Machine-learning estimates, not calculations

1. zinc-blende GaAs (F-43m), nearest-neighbour pair of a single As vacancy and Nb substituting for Ga: ML-HSE06 (remark: shallow levels aren't counted) energy of the +1/0 transition above the valence band top 0.65 eV
2. θ-Al2O3, interstitial S carrying total charge +2: ML-estimated HSE06 long-range migration barrier 0.76 eV
3. wurtzite GaN, nearest-neighbour configuration of substitutional Mn on the Ga site and Mn substituting for Ga: estimated HSE06 (remark: shallow levels aren't counted) transition level below conduction band (+1/0) 2.35 eV
4. c-BAs, Fe_B-H_i complex: ML-HSE06 (remark: shallow levels aren't counted) ε(0/-1) above the valence band maximum 1.55 eV
5. β-Si3N4, C_Si-Zn_Si complex: ML-estimated HSE06 binding energy (positive if they attract) (C_Si(+1) + Zn_Si(0) → C_Si–Zn_Si(+1)) 1.11 eV
6. 4H-SiC (P63mc), nearest-neighbor pair of a vacant Si site and a Cl atom occupying a Si site: ML-estimated HSE06 (remark: shallow levels aren't counted) (+1/0) level measured from the valence band maximum 1.54 eV
7. germanium, nearest-neighbor pair of a N interstitial and a C interstitial: ML-estimated HSE06 (remark: shallow levels aren't counted) transition level above valence band (0/-1) 0.55 eV
8. zinc-blende InP (F-43m), Li on In's site next to a vacancy of In: ML-predicted HSE06 binding energy (positive if they attract) (between neutral defects) 1.28 eV